Cu3 Fe1 Mn9 Ni3 V8 (space group R-3) by ML-r2SCAN -> estimated E_gap 0.00 eV
CuPd(110)/CaSnO3(001) (orthorhombic perovskite type) interface by ML-r²SCAN+rVV10 with HSE06 band edges -> φBn 1.12 eV
Fm-3m PbTe(100) on Pm-3m MgAg(110) by ML-r²SCAN+rVV10 (remark: this method failed a lab check) -> separation work 0.90 J m-2
Ga1 O5 Sc1 Sr2 (space group Imma), (011) facet, from the bulk band edges by ML-HSE06 -> E_vac − E_VBM 4.65 eV